Rough figures, taken from calculations and perturbed at random

We ran approximate HSE06 on the (v_O + Mg_Zn) complex in IGZO (InGaZnO₄) [P2/m] (an ordered alloy) and found that its transition level ε(0/+2) measured from the VBM is 2.64 eV.

We ran approximate HSE06 on interstitial N in wurtzite AlN [P63mc] and found that its transition level ε(+1/+2) measured from the VBM is 0.59 eV.